BiPS3 [R-3m, #166]; ML-r²SCAN+SOC; valence-band spin-splitting coefficient α 0.000 eV Å
Bi2Te2FCl [Cm, #8]; ML-r²SCAN+SOC; valence-band spin-splitting coefficient α 0.717 eV Å
Al7Sc7Ca12O33 [P4/mmm, #123]; ML-r²SCAN+SOC; valence-band spin-splitting coefficient α 0.000 eV Å
K2C2O4 [Pbam]; ML-r²SCAN+SOC; valence-band spin-splitting coefficient α 0.000 eV Å
TiGe2O6 [Pbca]; ML-r²SCAN+SOC; valence-band spin-splitting coefficient α 0.000 eV Å
C11H9Cl2N3O [P-1, #2]; ML-r²SCAN+SOC; valence-band spin-splitting coefficient α 0.000 eV Å
YScFCl2 [P-3]; ML-r²SCAN+SOC; valence-band spin-splitting coefficient α 0.000 eV Å
Bi4La2O9 [P-3c1, #165]; ML-r²SCAN+SOC; valence-band spin-splitting coefficient α 0.000 eV Å